Within ML-r2SCAN, PrAsO4 [I41/a] (at 300 K) is found to have a κph ∥ c of 7.2 W/m·K.
Within ML-r2SCAN, YSc₃Ga₄S₁₂ [Cmcm, no. 63] (T/K = 300) is found to have a κph ∥ c of 4.1 W/m·K.
La3AsO3 [C2/m] (at 300 K) was studied in ML-r2SCAN, where its κph ∥ c equals 2.06 W/m·K.
Within ML-r2SCAN+rVV10, Mg₂HgZn₂Se₅ [Imm2, no. 44] (T/K = 300) is found to have a κph ∥ c of 1.49 W/m·K.